Machine-learning estimates, not calculations

I4/mmm La2BiO2(103) on P4_2/mnm ruthenium dioxide (100) by surrogate r2SCAN+rVV10 => work of separation 2 J/m^2
Cmcm scandium monogermanide (010) on P4_2/mnm CoGa3(100) by surrogate r2SCAN+rVV10 => work of separation 2 J/m^2
F-43m gallium arsenide (110) on Pm-3m scandium fluoride (110) by surrogate r2SCAN+rVV10 => work of separation 0.8 J/m^2
C2/m aluminum niobate (20-1) on R-3m Sr3P2O8(01-12) by surrogate r2SCAN+rVV10 => work of separation 1.1 J/m^2
I4/mcm TiSb2(101) on Im-3m Ta(100) by surrogate r2SCAN+rVV10 => work of separation 3.3 J/m^2
Fd-3m TiW(100) [bcc (100)] on Fm-3m thorium monoselenide (100) by surrogate r2SCAN+rVV10 => work of separation 2 J/m^2
Im-3m molybdenum(110) on Fm-3m zirconia(110) by surrogate r2SCAN+rVV10 (remark: this method failed a lab check: work of separation) => work of separation 2 J/m^2
R-3m PtCoO2(0001) on P6_3/mmc manganese telluride (0001) by surrogate r2SCAN+rVV10 (remark: this method failed a lab check: work of separation) => work of separation 3 J/m^2
P6/mmm lithium nitride (11-20) on Pc Ag2ZnSiS4(010) by surrogate r2SCAN+rVV10 => work of separation 1.6 J/m^2
vanadium(110) on top of tantalum disilicide (10−11) by surrogate r2SCAN+rVV10 (remark: this method has passed no lab check, and failed one on pairs that react) => work of separation 4.4 J/m^2
C2/m HgCdO2(11-1) on P2_12_12_1 ZnO2H2(001) by surrogate r2SCAN+rVV10 => work of separation 1 J/m^2
R-3m Ti5Al2C3(0001) on I4_1/amd tungsten monoboride (001) by surrogate r2SCAN+rVV10 => work of separation 5.3 J/m^2
R-3m PdCoO2(0001) on Cmcm NbB(001) by surrogate r2SCAN+rVV10 => work of separation 5.2 J/m^2
P4/mmm PdHg(110) on Fm-3m lead sulfide (111) by surrogate r2SCAN+rVV10 (remark: this method failed a lab check: work of separation) => work of separation 0.8 J/m^2
Fm-3m terbium monotelluride (100) on Cmcm SrSn(001) by surrogate r2SCAN+rVV10 => work of separation 0.6 J/m^2
Im-3m iron(110) on P6/mmm BaAg5(11-21) by surrogate r2SCAN+rVV10 => work of separation 2.3 J/m^2
Pm-3n niobium-tin(100) on R-3m sodium azide (01-12) by surrogate r2SCAN+rVV10 (remark: this method failed a lab check: work of separation) => work of separation 1.2 J/m^2
P6_3/mmc terbium(10-11) on R-3m LiPb(10-11) by surrogate r2SCAN+rVV10 => work of separation 2.2 J/m^2
rhenium(0001) on top of Mo-ended strontium molybdate(IV) (001) by surrogate r2SCAN+rVV10 (remark: this method has passed no lab check, and failed one on pairs that react) => work of separation 2.8 J/m^2
I4/mcm dicobalt boride (110) on Fm-3m gold(100) by surrogate r2SCAN+rVV10 => work of separation 3.5 J/m^2
Ia-3 holmium oxide (110) on Cmc2_1 barium zinc fluoride (010) by surrogate r2SCAN+rVV10 => work of separation 1 J/m^2
I4/m Ti4O5(101) on Im-3m Nb(110) by surrogate r2SCAN+rVV10 => work of separation 3.5 J/m^2
Pm-3m ZrIr3(100) on I4/mcm ditungsten boride (001) by surrogate r2SCAN+rVV10 => work of separation 7.3 J/m^2
Fm-3m LiI(100) on I4/mmm Sr4P2O(001) by surrogate r2SCAN+rVV10 => work of separation 0.5 J/m^2
R3m germanium telluride (11-20) on I4_1/amd titanium dioxide (101) by surrogate r2SCAN+rVV10 => work of separation 0.4 J/m^2
P2_1/c molybdenum dioxide (100) on Fm-3m lithium bromide (110) by surrogate r2SCAN+rVV10 (remark: this method failed a lab check: work of separation) => work of separation 0.6 J/m^2
Pm-3m TbHg(110) on I-43m Pd16S7(110) by surrogate r2SCAN+rVV10 => work of separation 3.2 J/m^2
R-3m molybdenum diboride (10-14) on Pm-3m YMg(100) by surrogate r2SCAN+rVV10 => work of separation 3.1 J/m^2
Pm-3m rubidium auride (110) on Pbcm thallium fluoride (001) by surrogate r2SCAN+rVV10 => work of separation 0.5 J/m^2
P63/mmc Ru(10-10) on I41/amd ScVO4(101) by surrogate r2SCAN+rVV10 (remark: this method failed a lab check: work of separation) => work of separation 1.6 J/m^2
Pm-3m cesium bromide (100) on F-43m aluminum antimonide (100) by surrogate r2SCAN+rVV10 => work of separation 0.9 J/m^2
Pnma NiSi(001) on P-3m1 Ta2C(01-11) by surrogate r2SCAN+rVV10 => work of separation 3.7 J/m^2